# Values estimated by a neural network for possibly hypothetical materials (not first-principles results)

## Na2Ti4O9 (space group C2/m)
ML-r2SCAN results
ε_elec from r2SCAN: 4.16

## MnHfF6 (space group R-3)
ML-HSE06 results
clamped-ion dielectric permittivity ε(∞): 2.08

## Ba5Sr5Se2O8 (space group Immm, no. 71)
ML-HSE06 results
clamped-ion dielectric permittivity ε(∞): 3.91

## YNi4Ag2BiF16 (space group I-4, no. 82)
ML-HSE06 results
clamped-ion dielectric permittivity ε(∞): 2.63

## TlAg2AlS4 (space group I-4, no. 82)
ML-r2SCAN results
ε_elec from r2SCAN: 7.09

## diphosphorus pentoxide (P2O5) (space group P212121, no. 19)
ML-HSE06 results
clamped-ion dielectric permittivity ε(∞): 2.54

## La12Te3Se9N4 (space group P-1, no. 2)
ML-r2SCAN results
ε_elec from r2SCAN: 7.27

## Al2CuNiO6 (space group P21/c, no. 14)
ML-HSE06, on the structure from r2SCAN+U results
ε∞ (HSE06): 7.25

## K3GaS3 (space group P21/c, no. 14)
ML-HSE06 results
clamped-ion dielectric permittivity ε(∞): 3.34

## molybdenum(VI) oxide (MoO3) (space group Pnma, no. 62)
ML-HSE06 results
clamped-ion dielectric permittivity ε(∞): 4.74

## SnSi15C16 (space group Pmm2, no. 25)
ML-r2SCAN results
ε_elec from r2SCAN: 6.80

## La17Sn6WO36 (space group P1)
ML-r2SCAN results
clamped-ion dielectric permittivity ε(∞): 4.59

## Mg7CdHg2S10 (space group P2/m, no. 10)
ML-HSE06 results
clamped-ion dielectric permittivity ε(∞): 5.46

## Mg3Mo2O9 (space group P21/m, no. 11)
ML-HSE06 results
clamped-ion dielectric permittivity ε(∞): 2.81

## KHC4O4Br2 (space group P1, no. 1)
ML-r2SCAN results
clamped-ion dielectric permittivity ε(∞): 2.83

## FeGa2(AsO4)3 (space group C2, no. 5)
ML-r2SCAN+U and HSE06 results
clamped-ion dielectric permittivity ε(∞): 2.80

## niobium(V) oxide (Nb2O5) (space group I-4, no. 82)
ML-r2SCAN results
ε_elec from r2SCAN: 5.37

## Ni2V2O7 (space group P21/c)
ML-HSE06 results
clamped-ion dielectric permittivity ε(∞): 4.43

## NaHg2(SO3)Cl3 (space group Cmc21)
ML-r2SCAN and r2SCAN+rVV10 results
clamped-ion dielectric permittivity ε(∞): 3.35

## ZnSiSb2 (space group I-42d)
ML-r2SCAN results
ε_elec from r2SCAN: 14.4

## Sr2Sb6O17 (space group P21)
ML-HSE06 results
clamped-ion dielectric permittivity ε(∞): 3.44

## Ca7MgNb16O32 (space group Cm, no. 8)
ML-HSE06 results
clamped-ion dielectric permittivity ε(∞): 6.45

## Sr2Ca2IBrF6 (space group C2, no. 5)
ML-r2SCAN results
ε_elec from r2SCAN: 2.69

## SrZn2Te3 (space group Cc, no. 9)
ML-r2SCAN results
ε_elec from r2SCAN: 6.92

## LiSiAsSe (space group Pca21, no. 29)
ML-HSE06 results
clamped-ion dielectric permittivity ε(∞): 6.32

## NaCdP (space group P4/nmm, no. 129)
ML-r2SCAN results
clamped-ion dielectric permittivity ε(∞): 8.9

## LiCuO2 (space group C2/m, no. 12)
ML-HSE06, on the structure from r2SCAN+U results
clamped-ion dielectric permittivity ε(∞): 5.22

## yttrium borate (YBO3) (space group R-3c, no. 167)
ML-r2SCAN results
ε_elec from r2SCAN: 3.20

## Bi2SbAsSe6 (space group C2/m, no. 12)
ML-r2SCAN results
ε_elec from r2SCAN: 17.4

## CsBS2 (space group R-3c, no. 167)
ML-r2SCAN and r2SCAN+rVV10 results
clamped-ion dielectric permittivity ε(∞): 3.26

## CaLa2Se4 (space group P2/m, no. 10)
ML-HSE06 results
clamped-ion dielectric permittivity ε(∞): 5.68

## Mg2SnSiAs4 (space group I-4, no. 82)
ML-HSE06 results
clamped-ion dielectric permittivity ε(∞): 8.8